According to ML-DFT-r2SCAN, TaRhSi in Cmcm has a plasma frequency of 3.1 eV.
At the ML-DFT-r2SCAN level, Cr8S in P-62m shows a plasma frequency of 2.0 eV.
According to ML-DFT-r2SCAN, ZrFe₄C in P6/mmm has a plasma frequency of 3.0 eV.
At the ML-r2SCAN+rVV10 level, YMg₆ZrTe₁₀ in P3̄m1 shows a plasma frequency of 1.5 eV.
At the ML-DFT-r2SCAN level, Sc₂MoCoSi₂C in Cm shows a plasma frequency of 2.5 eV.
At the ML-DFT-r2SCAN level, Ni4CuSb in C2/m shows a plasma frequency of 4.7 eV.
According to ML-DFT-r2SCAN, Hf₄Zr₃In in Immm has a plasma frequency of 3.0 eV.
According to ML-DFT-r2SCAN, Mg₂VNiAu₁₂ in P2₁/m has a plasma frequency of 3.6 eV.